Machine-learning estimates, not calculations

Crystal & Space group & Case & Functional & Remark & Result \\
\hline
diamond cubic elemental silicon & - & fluorine–nickel complex (F_i–Ni_i) & ML-predicted HSE06 & - & Eb (p-type limit, EF = Ev, positive if bound) 0.21 eV \\
2H-molybdenum(IV) sulfide & No. 194 & nitrogen–vacancy complex (N_S–V_Mo) & surrogate HSE06 & shallow levels aren't counted & double acceptor level (1-/2-) above Ev 0.9 eV \\
wurtzite beryllium monoxide & - & Cu_i diffusion, +2 charge state & ML-estimated HSE06 & - & migration barrier 0.83 eV \\
InGaZnO4 & P2/m & B on Zn's site next to Sb on Zn's site, an ordered alloy & ML-HSE06 & - & Eb (B_Zn^{•} + Sb_Zn^{•••} -> (B_Zn–Sb_Zn)^{••••}, positive if bound) -0.5 eV \\
o-hafnium dioxide & No. 29 & tungsten–nickel complex (W_Hf–Ni_i) & ML-estimated HSE06 & shallow levels aren't counted & transition level (3-/4-) above Ev 5.35 eV \\
β-Ga2O3 & C2/m & W on Ga's site next to Zr on Ga's site & surrogate HSE06 & - & Eb (neutral defects, positive if bound) 0.08 eV \\
bixbyite In2O3 & Ia-3 & K on In's site next to Si on In's site & surrogate HSE06 & - & Eb (neutral defects, positive if bound) 3.01 eV \\
monoclinic zirconium oxide & No. 14 & calcium–iron complex (Ca_Zr–Fe_Zr) & ML-estimated HSE06 & shallow levels aren't counted & acceptor level (0/1-) above Ev 1.15 eV \\
diamond-cubic germanium & - & F_i diffusion, +1 charge state & ML-HSE06 & - & migration barrier 1.52 eV \\
4H-carborundum & No. 186 & oxygen–chlorine complex (O_C–Cl_i) & ML-predicted HSE06 & - & Eb (O_C^{×} + Cl_i′ -> (O_C–Cl_i)′, positive if bound) 1.92 eV \\
zinc-blende SiGe & - & sulfur–zirconium complex (S_Ge–Zr_Si), ordered alloy & ML-predicted HSE06 & shallow levels aren't counted & double donor level (2+/1+) above Ev 0.52 eV \\
hafnium zirconate (HfZrO4) & No. 7 & gallium–sulfur complex (Ga_Hf–S_O), ordered alloy & ML-predicted HSE06 & shallow levels aren't counted & transition level (7+/5+) above Ev 0.66 eV \\